Estimates, from a fitted model

For each compound: ML-estimated band gap [electron volts]; ML-estimated Young's modulus [GPa]; ML-estimated room-temperature thermal conductivity [W/mK]; ML-estimated shear modulus [GPa]; ML-estimated formation enthalpy [eV/atom]
K2Sb2PbBr6Cl6 | 2.4 15.2 0.45 5.8 -1.1
NiO0.94F0.06 | 3.8 219 18 90 -1.3
B$_3$Cl$_3$O$_6$W | 3.3 33.6 3.3 14 -2.0
Ge$_{0.08}$Sn$_{0.92}$O | 1.7 59 2.6 25 -1.4
C2/c Si2Bi3BrO8 | 3.6 97 1.5 40 -2.1
BaHPtCO$_3$ | 2.9 48.9 1.8 19 -1.7
H$_2$MoO$_6$Te (No. 14) | 3.6 48.1 1.4 19 -1.4
Fe$_4$ScSe$_6$ | 0.41 67 2.0 26 -0.70
CuGaHgTe$_3$ | 0.69 54 1.2 21 -0.28
arsenic monoxide | 3.3 27.1 3.7 11 -1.0
Ag$_2$P$_2$RbS$_8$ | 2.6 28.6 0.60 11 -0.49
NaO$_4$PdV | 1.4 71 3.2 28 -1.9
europium triiodide | 1.7 22.1 1.0 8 -1.5
Er2HgS4 | 1.9 65 1.7 25 -1.7
AsKO$_5$Sn | 3.9 94 3.2 37 -1.9
C$_{2.76}$Pt$_{0.24}$H$_5$N$_3$O$_4$ | 3.2 21.3 2.7 9 -0.56
Ag1.94Cu0.06WI4O14 | 3.0 44.5 0.72 17 -0.63
Tl$_{0.8}$In$_{0.83}$Sn$_{0.17}$Se$_2$ | 1.7 32.8 0.43 13 -0.55
CaCu(PbO3)2 | 1.5 123 2.3 47 -1.4
NaCl$_{0.3}$Br$_{0.7}$ | 7.1 30.7 2.3 13 -1.9
Rb3MoClO4 | 4.6 27.9 1.0 11 -2.2
Ca$_{0.98}$In$_{0.02}$SnO$_3$ | 4.6 214 4.4 90 -2.6
Gd$_4$HfO$_4$S$_4$ | 2.4 136 1.7 54 -3.1
Hg$_3$Te$_4$ | 0.64 35.1 0.64 13 -0.13